C₁₁H₁₃BrN₂O₂ (space group No. 4) was studied in ML-DFT-r2SCAN (remark: without LO-TO splitting), where its top zone-centre optical mode equals 3259 cm-1.
Within ML-r2SCAN with HSE06 band edges, HfOs deposited on Si(100) (remark: this method failed a lab check) is found to have a φBn of 0.29 eV.
the AlGaSb (Al fraction 0.75)/InGaSb (In fraction 0.3125) heterojunction grown on AlSb(001) was studied in ML-HSE06 with spin–orbit coupling (remark: this method failed a lab check), where its VBO (Al₀.₇₅Ga₀.₂₅Sb − In₀.₃₁₂₅Ga₀.₆₈₇₅Sb) equals -0.41 eV.
a-Te₅₆Ge₂₀As₁₉Sb₅ was studied in ML-DFT-r2SCAN (remark: a learned potential made the glass), where its static dielectric constant equals 24.6.
A (110)-oriented surface of SiIr₂O₆ (space group No. 136) was studied in ML-RPBE, where its RPBE adsorption energy of O equals 1.47 eV.
Si dissolved in Ni at 800 K was studied in ML-DFT-r2SCAN, where its grain-boundary segregation free energy ΔG_seg equals -0.39 eV.
Al and Sn on each other's sites in Th5Al5Sn (space group P-6m2) (charge: 0) was studied in ML-DFT-r2SCAN, where its energy required to interchange two atoms on nearby lattice sites equals 0.24 eV.
Hf14SiMo (space group P4/mmm) was studied in ML-DFT-r2SCAN, where its shear modulus of elasticity equals 50 GPa.
Cd₂Ge₃O₈ (space group No. 12) was studied in ML-DFT-r2SCAN, where its isotope-pure κph at T = 300 K, averaged over directions (BTE, r2SCAN) equals 8.4 W/mK.
Gd₃MgS (space group No. 221) was studied in ML-r2SCAN, quasi-harmonic to first order, where its αV/3 at 300 K (r2SCAN) equals 12.5 ppm/°C.
Within ML-DFT-r2SCAN, Ba₄OTe₃ (space group No. 215) (remark: without LO-TO splitting) is found to have a top zone-centre optical mode of 240 cm-1.
Within ML-DFT-r2SCAN, a-Al₂O₃-La₂O₃-Sc₂O₃-SiO₂ (28.6 mol% La₂O₃, 21.4 mol% SiO₂ and 10.7 mol% Sc₂O₃, balance Al₂O₃) (remark: a learned potential made the glass) is found to have an estimated Eg (with band tails) of 4.25 eV.
a-Se₅₄S₂₈As₁₀Ge₈ was studied in ML-r2SCAN+D3 (remark: a learned potential made the glass), where its formation energy E_f equals -0.01 eV per atom.
Within ML-DFT-r2SCAN, Na₃Ga₃Te₂O₁₂ (space group No. 167) is found to have an estimated energy band gap of 2.79 eV.
An Al vacancy (V(Al)) in Cu₃Sc₂AlO₆ (space group No. 146) was studied in ML-DFT-HSE06 (remark: further charges may be stable), where its transition level ε(0/−1) measured from the VBM equals 0.46 eV.
Interstitial Ni in Bi2O2(SO4) (space group C2/c) was studied in an ML model of the study of a defect (r2SCAN, against HSE06's band edges) (remark: further charges may be stable), where its E_form (mid-gap Fermi level, growth conditions favoring the defect) equals 2.25 eV.
BaGaSiH (space group No. 156) was studied in ML-DFT-r2SCAN, where its high-frequency dielectric constant ε∞ equals 14.3.
Within ML-DFT-HSE06, C8H12O6P2 (space group P21/c) is found to have an estimated energy band gap of 5.38 eV.
Within ML-DFT-r2SCAN, Mn₃Co₄Ir₉ (space group No. 139) is found to have a shear modulus of elasticity of 141 GPa.
Within ML-DFT-PBEsol, CuP (space group No. 63) is found to have an estimated energy band gap of 0.00 eV.
Within ML-DFT-HSE06, PdNbO₃F (space group No. 14) is found to have an estimated energy band gap of 2.57 eV.
PbSe(100) covered by IrO₂(110) was studied in ML-r2SCAN+rVV10 with HSE06 band edges (remark: this method failed a lab check), where its φBn equals 0.07 eV.
Na₂SiS₅O (space group No. 12) (evaluated at temperature T = 300 K) was studied in ML-DFT-r2SCAN, where its monoisotopic lattice thermal conductivity equals 0.84 W/mK.
Within ML-DFT-r2SCAN, ScTi₂V₆ (space group No. 12) is found to have a shear modulus of elasticity of 36.9 GPa.
Within ML-DFT-r2SCAN, amorphous Co83B13Zr4 (remark: a learned potential made the glass; the modulus is about 15% above a fully relaxed glass's) is found to have a Young's modulus E of 162 GPa.
Within ML-DFT-r2SCAN, a-Si₀.₅₅Sc₀.₂₄Al₀.₂₁ON₀.₅₂ (remark: a learned potential made the glass) is found to have a formation energy E_f of -2.45 eV per atom.
Cr₅Ge₂O₁₂ (space group No. 2) was studied in ML-r2SCAN+U+rVV10, where its ΔEf equals -2.15 eV per atom.
Within ML-DFT-r2SCAN, a (102)-oriented surface of Ag₂MgSnS₄ (space group No. 121) is found to have a VBM depth below vacuum of 5.88 eV.
α-silicon nitride-structured Si₃N₄(0001) with a Ta(110) overlayer was studied in ML-r2SCAN+rVV10 with HSE06 band edges, where its φBn equals 3.62 eV.
F replacing Se (F(Se)) in Y₃IrSe₆ (space group No. 148) was studied in ML-r2SCAN with HSE06 band edges (remark: further charges may be stable), where its transition level ε(0/−1) measured from the VBM equals 1.35 eV.
Within ML-DFT-r2SCAN, Cu₅Sc₃In₂O₁₀ (space group No. 144) is found to have an estimated energy band gap of 1.44 eV.
Within ML-r2SCAN+U+rVV10, CoCu₆Ni₂O₁₂ (space group No. 9) is found to have an estimated energy band gap of 0.10 eV.